{"compound": "W₂Au₃", "space_group": "Cmcm", "method": "ML-DFT (r2SCAN)", "average sound velocity [km s⁻¹]": 1.78}
{"compound": "Mg2Ag3Ru2", "space_group": "C2/m", "method": "ML-DFT (r2SCAN)", "average sound velocity [km s⁻¹]": 2.53}
{"compound": "Zr₄CoNi₃", "space_group": "P4/mmm", "method": "ML-DFT (r2SCAN)", "average sound velocity [km s⁻¹]": 2.67}
{"compound": "RbNiCl₃", "space_group": "P6₃/mmc", "method": "ML-r2SCAN+U+rVV10", "average sound velocity [km s⁻¹]": 1.89}
{"compound": "FeBi₂S₄", "space_group": "Fd-3m", "method": "ML-DFT (r2SCAN)", "average sound velocity [km s⁻¹]": 2.14}
{"compound": "Rb₂TaF₆", "space_group": "P-3m1", "method": "ML-DFT (r2SCAN)", "average sound velocity [km s⁻¹]": 1.83}
{"compound": "Hf₂Nb₂VGa₄Ru₂", "space_group": "P-3m1", "method": "ML-DFT (r2SCAN)", "average sound velocity [km s⁻¹]": 3.31}
{"compound": "Ta2VSb", "space_group": "P4/mmm", "method": "ML-DFT (r2SCAN)", "average sound velocity [km s⁻¹]": 2.84}